Approximate values from a learned model (not first-principles results):

amorphous Sn47Zr33In15Sb5 oxide by ML-r2SCAN with HSE06's shift (remark: a learned potential made the glass; this method failed a lab check) → predicted Tauc bandgap Eg 3.3 eV
glassy aluminum hafnium calcium oxide (Al0.82Hf0.12Ca0.06O1.53) by ML-r2SCAN with HSE06's shift (remark: a learned potential made the glass; this method failed a lab check) → predicted Tauc bandgap Eg 5.9 eV
amorphous Ti45Al41Mo14 oxide by ML-r2SCAN with HSE06's shift (remark: a learned potential made the glass; this method failed a lab check) → predicted Tauc bandgap Eg 4.0 eV
glassy SiBCaON (32.7 at.% Si, 6.1 at.% B, 1.6 at.% Ca, 26.8 at.% O and 32.8 at.% N) by ML-r2SCAN with HSE06's shift (remark: a learned potential made the glass; this method failed a lab check) → predicted Tauc bandgap Eg 5.0 eV
amorphous Te66Si34 oxynitride with 12% N by ML-r2SCAN with HSE06's shift (remark: a learned potential made the glass; this method failed a lab check) → predicted Tauc bandgap Eg 3.4 eV
amorphous La72Pb28 oxynitride with 20% N by ML-r2SCAN with HSE06's shift (remark: a learned potential made the glass; this method failed a lab check) → predicted Tauc bandgap Eg 2.7 eV
glassy aluminum silicon zirconium hafnium oxide (Si/(Al+Si+Zr+Hf) = 0.18, Zr/(Al+Si+Zr+Hf) = 0.09, Hf/(Al+Si+Zr+Hf) = 0.07) by ML-r2SCAN with HSE06's shift (remark: a learned potential made the glass; this method failed a lab check) → predicted Tauc bandgap Eg 5.8 eV
glassy tantalum zinc gallium oxide (Zn/(Ta+Zn+Ga) = 0.32, Ga/(Ta+Zn+Ga) = 0.26) by ML-r2SCAN with HSE06's shift (remark: a learned potential made the glass; this method failed a lab check) → predicted Tauc bandgap Eg 4.6 eV
amorphous Sb23S34Te43 by ML-r2SCAN with HSE06's shift (remark: a learned potential made the glass; this method failed a lab check) → predicted Tauc bandgap Eg 0.8 eV
amorphous Si52Y33B15 oxide by ML-r2SCAN with HSE06's shift (remark: a learned potential made the glass; this method failed a lab check) → predicted Tauc bandgap Eg 6.5 eV
glassy Se-As-Sb (32 at.% As and 7 at.% Sb, balance Se) by ML-r2SCAN with HSE06's shift (remark: a learned potential made the glass; this method failed a lab check) → predicted Tauc bandgap Eg 1.5 eV
glassy boron magnesium tin oxide (Mg/(B+Mg+Sn) = 0.35, Sn/(B+Mg+Sn) = 0.11) by ML-r2SCAN with HSE06's shift (remark: a learned potential made the glass; this method failed a lab check) → predicted Tauc bandgap Eg 4.8 eV
glassy In-Te-S (39 at.% Te and 18 at.% S, balance In) by ML-r2SCAN with HSE06's shift (remark: a learned potential made the glass; this method failed a lab check) → predicted Tauc bandgap Eg 0.9 eV
glassy Te-In (8 at.% In, balance Te) by ML-r2SCAN with HSE06's shift (remark: a learned potential made the glass; this method failed a lab check) → predicted Tauc bandgap Eg 0.5 eV
glassy Sb-S-Ti (27 at.% S and 21 at.% Ti, balance Sb) by ML-r2SCAN with HSE06's shift (remark: a learned potential made the glass; this method failed a lab check) → predicted Tauc bandgap Eg 0.9 eV
non-crystalline Ga-Ge-Zr (32 at.% Ge and 26 at.% Zr, balance Ga) by ML-r2SCAN with HSE06's shift (remark: a learned potential made the glass; this method failed a lab check) → predicted Tauc bandgap Eg 2.0 eV
glassy GaAlON (27 at.% Ga, 15.9 at.% Al, 42.9 at.% O and 14.3 at.% N) by ML-r2SCAN with HSE06's shift (remark: a learned potential made the glass; this method failed a lab check) → predicted Tauc bandgap Eg 3.4 eV
glassy Se-S-Ge (21 at.% S and 2 at.% Ge, balance Se) by ML-r2SCAN with HSE06's shift (remark: a learned potential made the glass; this method failed a lab check) → predicted Tauc bandgap Eg 1.6 eV
glassy SiCaLaON (25.3 at.% Si, 12.6 at.% Ca, 5.7 at.% La, 26 at.% O and 30.5 at.% N) by ML-r2SCAN with HSE06's shift (remark: a learned potential made the glass; this method failed a lab check) → predicted Tauc bandgap Eg 4.4 eV
amorphous Hf69Lu31 oxide by ML-r2SCAN with HSE06's shift (remark: a learned potential made the glass; this method failed a lab check) → predicted Tauc bandgap Eg 5.5 eV
amorphous Y43Ni37Co20 oxide by ML-r2SCAN with HSE06's shift (remark: a learned potential made the glass; this method failed a lab check) → predicted Tauc bandgap Eg 3.9 eV
glassy bismuth tantalum germanium oxide (Ta/(Bi+Ta+Ge) = 0.36, Ge/(Bi+Ta+Ge) = 0.06) by ML-r2SCAN with HSE06's shift (remark: a learned potential made the glass; this method failed a lab check) → predicted Tauc bandgap Eg 3.8 eV
amorphous Bi37As63 by ML-r2SCAN with HSE06's shift (remark: a learned potential made the glass; this method failed a lab check) → predicted Tauc bandgap Eg 0.8 eV
glassy hafnium aluminum scandium magnesium oxide (Al/(Hf+Al+Sc+Mg) = 0.28, Sc/(Hf+Al+Sc+Mg) = 0.1, Mg/(Hf+Al+Sc+Mg) = 0.08) by ML-r2SCAN with HSE06's shift (remark: a learned potential made the glass; this method failed a lab check) → predicted Tauc bandgap Eg 5.6 eV
glassy Se-Sn-Te (29 at.% Sn and 5 at.% Te, balance Se) by ML-r2SCAN with HSE06's shift (remark: a learned potential made the glass; this method failed a lab check) → predicted Tauc bandgap Eg 1.0 eV
glassy Te-As-Se (37 at.% As and 9 at.% Se, balance Te) by ML-r2SCAN with HSE06's shift (remark: a learned potential made the glass; this method failed a lab check) → predicted Tauc bandgap Eg 0.7 eV
amorphous Ge4Se96 by ML-r2SCAN with HSE06's shift (remark: a learned potential made the glass; this method failed a lab check) → predicted Tauc bandgap Eg 1.5 eV
glassy tantalum niobium titanium oxide (Nb/(Ta+Nb+Ti) = 0.33, Ti/(Ta+Nb+Ti) = 0.32) by ML-r2SCAN with HSE06's shift (remark: a learned potential made the glass; this method failed a lab check) → predicted Tauc bandgap Eg 4.2 eV
amorphous Sb12W17S53Te18 by ML-r2SCAN with HSE06's shift (remark: a learned potential made the glass; this method failed a lab check) → predicted Tauc bandgap Eg 1.2 eV
glassy SiLaON (35.5 at.% Si, 1.9 at.% La, 40.1 at.% O and 22.5 at.% N) by ML-r2SCAN with HSE06's shift (remark: a learned potential made the glass; this method failed a lab check) → predicted Tauc bandgap Eg 5.3 eV
amorphous Sb47Te25Se28 by ML-r2SCAN with HSE06's shift (remark: a learned potential made the glass; this method failed a lab check) → predicted Tauc bandgap Eg 0.7 eV
glassy ZrYON (30.6 at.% Zr, 6.7 at.% Y, 45.1 at.% O and 17.5 at.% N) by ML-r2SCAN with HSE06's shift (remark: a learned potential made the glass; this method failed a lab check) → predicted Tauc bandgap Eg 3.4 eV